Surrogate-model predictions

4H-SiC, complex of interstitial Cl and a single C vacancy at nearest-neighbour separation by estimated HSE06 (remark: shallow levels aren't counted) → +2/+1 level below the conduction band minimum 2.22 eV
cubic CaF2, nearest-neighbour pair of C at a site normally held by F and C at a site normally held by F by ML-estimated HSE06 (remark: shallow levels aren't counted) → transition level above valence band (+1/0) 5.25 eV
zinc-blende CdTe (F-43m), vacancy on the Cd sublattice in the first coordination shell of Ti at a site normally held by Cd by estimated HSE06 → binding energy associated with Ti_Cd(+2) + v_Cd(-2) → Ti_Cd–v_Cd(0) 1.19 eV
rutile GeO2 (P42/mnm), Sb_Ge-Mn_i complex by ML-HSE06 (remark: shallow levels aren't counted) → E(+3/+2) − E_VBM 1.9 eV
diamond cubic silicon, complex of the Cr interstitial and the vanadium interstitial by ML-hybrid DFT (HSE06) (remark: shallow levels aren't counted) → transition level above valence band (+1/0) 1.06 eV
hexagonal La2O3 (P-3m1), O on the La site beside C in place of one O atom by ML-HSE06 → binding energy of the -4 complex 1.71 eV
YF3 (Pnma), Pd atom at an interstitial site in charge state +2, orthorhombic by ML-predicted r2SCAN → activation energy for migration 1.77 eV
β-Ga2O3 (C2/m), single Mg atom replacing Ga next to interstitial F by surrogate HSE06 → pair binding energy (Mg_Ga(-1) + F_i(-1) → Mg_Ga–F_i(-2)) -0.02 eV
Sc2O3, +2 state of Ba interstitial, bixbyite by ML-HSE06 → rate-limiting migration barrier 2.08 eV
alpha-Al2O3 (R-3c), Ge on Al's site next to interstitial Cr by ML-predicted HSE06 (remark: shallow levels aren't counted) → transition level above valence band (+1/0) 4.97 eV
C (Fd-3m), W hopping via vacancies, diamond-cubic, on C's site, paired with a vacancy of C, charge +1 by ML-estimated HSE06 → migration barrier 8.78 eV
zinc-blende GaSb, rhenium on the gallium site next to interstitial nitrogen by ML-predicted HSE06 → energy lowering upon pairing, Re_Ga(+2) + N_i(-1) → Re_Ga–N_i(+1) 0.93 eV